Values estimated by a neural network for possibly hypothetical materials (not first-principles results).

## Li2Se2O7 (Pnma)
ML-r²SCAN results
ΔHf: -1.13 eV per atom

## F-43m NbFeSb(110)/P63mc InN(11-20) interface
ML-r2SCAN+rVV10 results
remark: this method failed a lab check
ideal work of separation: 2.53 J m⁻²